Crystal  Symmetry  Case  Theory  Remark  Result
Ca3Al2Ga2  Immm  neutral Ga vacancy, Ga-rich  ML-r2SCAN  -  E$_f$ 1.7 eV
BaZrN$_2$(001)/GaAs(110) heterojunction  -  -  ML-r2SCAN+rVV10 with HSE06 band edges  -  valence band lineup (BaZrN$_2$ measured from GaAs) 0.8 eV
CH$_3$LaO$_7$S  No. 78  -  ML-r2SCAN+rVV10  -  hole effective mass 6 m_0
amorphous Si50Fe36Zn14 oxide  -  -  ML-r2SCAN+rVV10  a learned potential made the glass  formation energy relative to the pure elements -2.6 eV per atom
BaSi on GaN(0001)  -  -  ML-r2SCAN  -  interface energy 1.1 J m-2
Mn$_2$NiGa$_2$CuIn$_2$  No. 115  -  ML-r2SCAN  -  Drude plasma energy ħΩ_p 5.3 eV
VNi$_2$Ga deposited on diamond(001)  -  -  ML-r2SCAN with HSE06 band edges  this method failed a lab check  n-type Schottky barrier height 4.1 eV
GaN with an amorphous Si$_{0.8}$Ga$_{0.2}$O$_{1.38}$N$_{0.35}$ overlayer  -  -  ML-r2SCAN with hybrid band edges  a learned potential made the glass; this method failed a lab check  conduction band lineup (Si$_{0.8}$Ga$_{0.2}$O$_{1.38}$N$_{0.35}$ measured from GaN) 2.9 eV
Ra$_2$ZnO$_3$(010)  No. 15  from the bulk band edges  ML-HSE06  -  ionization potential (IP) 3.5 eV
amorphous Se$_{72}$As$_{15}$Ge$_7$Si$_6$  -  -  an ML model of a learned potential  -  density (d) 3.9 g cm⁻³
MgPdPt$_2$O$_6$(010)  No. 65  from the bulk band edges  ML-HSE06  -  ionization potential (IP) 5.8 eV
C$_{10}$H$_4$F$_2$(110)  No. 14  -  ML-r2SCAN+rVV10  -  ionization potential (IP) 6.1 eV
CaMgAl$_8$Zn$_2$O$_{16}$  No. 166  -  ML-r2SCAN  -  hole effective mass 2.9 m_0
NiSi$_2$O$_7$  No. 5  -  ML-r2SCAN+U  -  heat of formation -2.0 eV per atom
a-SiO$_2$/(Sr,B)O$_x$/a-HfO$_2$ (Sr:B = 75:25 in the interlayer)  -  -  ML-r2SCAN  a learned potential made the glass; this method failed a lab check; the HfO2 is largely crystalline  threshold voltage shift -0.99 V
Ni$_2$In$_3$ deposited on Si(111), with interfacial Ti  -  -  ML-r2SCAN with HSE06 band edges  this method failed a lab check  n-type Schottky barrier height 0.5 eV